Learned estimates of DFT results for materials that may not exist.

When the (001) surface of U₂CuLiO₂Se₂ in P4̄m2 is calculated with ML-r²SCAN, the ionization potential (IP) is 2.80 eV. We ran ML-HSE on a Zn substitutional on Al (ZnAl) in strontium thioaluminate (SrAl₂S₄) in Fddd (remark: further charges may be stable) and found that its E(+/0) - E_VBM is 0.59 eV. We ran ML-r²SCAN on Cu₃BaSi₂ in Cmm2 and found that its unscreened plasma frequency is 3.73 eV. We ran ML-r2SCAN+rVV10 with HSE06 band edges on Ba(110) on top of MgWO₄(010) and found that its φBn is 0.35 eV. When SnMgAg₂S₄ in I4̄ is calculated with ML-r2SCAN+rVV10 (remark: without LO-TO splitting), the top zone-centre optical mode is 364 cm-1. When a Mg substitutional on Ga (MgGa) in ordered Ga₀.₂Al₀.₈P in Imm2 is calculated with ML-r2SCAN with HSE06 band edges (remark: further charges may be stable), the E(0/−) - E_VBM is 0.14 eV. When Sr3GeP4 in Pnma (at 300 K) is calculated with ML-r2SCAN+rVV10, the lattice contribution to thermal conductivity in the isotopically pure limit is 2.46 W/mK. When interstitial S diffusion in NbBaS₃ in Pm3̄m (path: the easiest) is calculated with ML-r2SCAN on a learned potential's paths, the migration energy ΔEm is 0.24 eV.